ML estimates for materials that may not exist (not first-principles results):

Calculations on CsSc3S5 (C2/m) with ML-G0W0 with spin-orbit coupling yield a predicted band gap of 2.87 eV. With ML-HSE06, we obtain for the yttrium zinc platinum oxide Y₂ZnPtO₆ (P2₁/c) a predicted band gap of 3.60 eV. Calculations on KO₁₀PPb₂Ti₃ (C2) with ML-HSE06 yield a predicted band gap of 3.77 eV. With ML-HSE06, we obtain for the strontium indium arsenide Sr₃In₂As₄ (C2/c) a predicted band gap of 1.32 eV. With ML-HSE06+D3, we obtain for S₁₉Se₄Sn₉W₄ (P3) a predicted band gap of 0.88 eV. Calculations on MnSn3O8 (Cmmm) with ML-HSE06 yield a predicted band gap of 2.77 eV. With ML-HSE06, we obtain for the iron bismuth oxide FeBiO₂ (R3̄m) a predicted band gap of 0.00 eV. With ML-HSEsol, we obtain for ordered Hg₀.₅Zn₀.₅BeTe₁.₈₇₅S₀.₁₂₅ (P1) a predicted band gap of 2.12 eV. Calculations on the barium arsenide Ba₂As (Cmce) with ML-HSE06 yield a predicted band gap of 0.00 eV. With ML-HSE06, we obtain for the francium cerium gold telluride FrCeAuTe₃ (Cmcm) a predicted band gap of 1.03 eV. Calculations on the lithium vanadium oxide Li₆V₂O₇ (C2/c) with ML-HSE06 yield a predicted band gap of 2.64 eV. Calculations on Zn2Mo3S8 (R-3m) with ML-HSE06 yield a predicted band gap of 1.34 eV. Calculations on Y4Ag4Te3Se2 (P-1) with ML-HSE06 yield a predicted band gap of 0.00 eV. Calculations on KBiTe2 (P-3m1) with ML-HSE06 yield a predicted band gap of 1.51 eV. With ML-G0W0 with spin-orbit coupling, we obtain for KNa3Cu6WS10 (Pm) a predicted band gap of 1.38 eV. Calculations on FNbO₄Zr (Cc) with ML-HSE06 yield a predicted band gap of 4.68 eV. With ML-HSE06, we obtain for SnV2O7 (P63/mmc) a predicted band gap of 4.23 eV. Calculations on NaAc3GeTe3 (I4132) with ML-evGW0 yield a predicted band gap of 0.96 eV. Calculations on Si16Rb11FO4 (P-1) with ML-HSE06 yield a predicted band gap of 1.79 eV. With ML-G0W0 with spin-orbit coupling, we obtain for the thallium tantalum sulfide TlTaS₃ (Pnma) a predicted band gap of 1.10 eV. Calculations on the rubidium praseodymium plutonium oxide Rb₃Pr₃PuO₈ (R3̄m) with ML-HSE06 (remark: 4f levels left out) yield a predicted band gap of 3.22 eV. With ML-HSE06, we obtain for H₁₂Ni₈O₄ (P1̄) a predicted band gap of 1.06 eV. With ML-HSE06, we obtain for ordered In₀.₂₅Ga₀.₇₅Te₂Cl₃ (R32) a predicted band gap of 2.08 eV. With ML-HSE06, we obtain for the cesium samarium iridium sulfide Cs₃Sm₂IrS₆ (C2/m) (remark: 4f levels left out) a predicted band gap of 2.56 eV.